Learned estimates of DFT results for known or invented materials (not first-principles results):

Compound & Symmetry & System & Functional & Remark & Result \\
\hline
trigonal WMoS₄ & P3̄m1, no. 164 & F on the S site (FS) & ML-r²SCAN+rVV10 with HSE06 band edges & further charges may be stable & (0/1+) defect level above the top of the valence band 0.48 eV \\
monoclinic InOH·3H₂O & P2₁/c, no. 14 & - & ML-r²SCAN+rVV10 & without LO-TO splitting & highest-frequency Γ mode without LO–TO splitting 3666 1/cm \\
ZnCdSe (Zn fraction 0.5)/MgSeTe (Te fraction 0.0625) heterojunction, strained to InP (001) & - & - & ML-HSE06 + SOC & this method failed a lab check & conduction band offset (second layer relative to the first layer) 0.92 eV \\
ML HfS₂/Sn(101) & - & - & ML-r²SCAN+rVV10 with HSE06 band edges & this method failed a lab check & electron barrier height 0.28 eV \\
amorphous La55Zr36Ta9 oxide & - & - & ML-r²SCAN+rVV10 & a learned potential made the glass & E-modulus 98 GPa \\
orthorhombic Fr₂LiNbSe₄ & Fddd, no. 70 & - & ML-r²SCAN+rVV10 & - & compression modulus 15.6 GPa \\
Ni2HfO4 & P-3m1 & interstitial Ni, in the growth that favours it most & ML-r²SCAN with HSE06 band edges & further charges may be stable & defect formation energy E^f for a mid-gap Fermi level 1.87 eV \\
RhBi2 on ZnO(000-1) & - & - & ML-r²SCAN & - & interface energy per unit area 1.14 J/m2 \\
Zn on AlGaN2(0001) & - & - & ML-r²SCAN & - & interface energy per unit area 1.08 J/m2 \\
amorphous ZrO₂-Nb₂O₅-SnO₂ (molar ratio 80:8.1:11.9) & - & - & ML-r²SCAN with HSE06's shift & a learned potential made the glass; this method failed a lab check & estimated band gap energy by the Tauc method 4.43 eV \\
orthorhombic SrBi₂S₄ & Pnma, no. 62 & - & ML-r²SCAN and r²SCAN+rVV10 & - & ε_inf 9.1 \\
cubic ZnS(100) on cubic Sn(110) & - & - & ML-r²SCAN+rVV10 with HSE06 band edges & - & valence band offset (film relative to the substrate) -1.86 eV \\
hexagonal Cr₂AlC(0001)/cubic GaAs(110) & - & - & ML-r²SCAN+rVV10 with HSE06 band edges & this method failed a lab check & electron barrier height 0.43 eV \\
orthorhombic RaAlF₅ & P2₁2₁2₁, no. 19 & - & ML-r²SCAN & - & average electron effective mass 0.47 m₀ \\
hexagonal Li₃Rh₂ & P6₃/mmc, no. 194 & - & ML-r²SCAN & - & Drude plasma frequency 5.60 eV \\
tetragonal WSi₂(001)/InN(0001) (P6₃/mmc) & - & - & ML-r²SCAN+rVV10 with HSE06 band edges & this method failed a lab check & electron barrier height -0.77 eV \\